A fitted model's guesses for possibly hypothetical materials:

Q: What does ML-r²SCAN+rVV10 with HSE06 band edges give for a missing S atom (v_S) in P2S7 [P21/c] (remark: further charges may be stable)?
A: The ε(0/-) − E_v is 2.71 eV.

Q: What does ML-r²SCAN with HSE06 band edges give for Li replacing Zn (Li_Zn) in Ag2ZnGeSe4 [Pmn21] (remark: further charges may be stable)?
A: The ε(0/-) − E_v is 0.07 eV.

Task: estimate the ML-DD-RSH-CAM result for Li replacing Sr (Li_Sr) in Sr(SCN)2 [C2/c] (remark: further charges may be stable).
Answer: ε(0/-) − E_v 1.53 eV

Task: estimate the ML-HSE06 hybrid DFT result for Si replacing Ga (Si_Ga) in SrInGaF6 [P3m1] (remark: further charges may be stable).
Answer: ε(0/-) − E_v 4.02 eV

Task: estimate the ML-HSE06 hybrid DFT result for Li replacing Mg (Li_Mg) in BaMg2Bi2 [P-3m1] (remark: further charges may be stable).
Answer: ε(0/-) − E_v 0.01 eV

Q: What does ML-r²SCAN with HSE06 band edges give for a missing Cu atom (v_Cu) in Cu6Zn3Ge3Te4S8 [Cm] (remark: further charges may be stable)?
A: The ε(0/-) − E_v is 0.04 eV.

Task: estimate the ML-r²SCAN+rVV10 with HSE06 band edges result for a Bi-on-S antisite (Bi_S) in BiPS4 [P-1] (remark: further charges may be stable).
Answer: ε(0/-) − E_v 1.48 eV

Q: What does ML-r²SCAN+rVV10 with HSE06 band edges give for Br on S's site in Na2TlAsS4 [Pmn21] (remark: further charges may be stable)?
A: The ε(0/-) − E_v is 1.37 eV.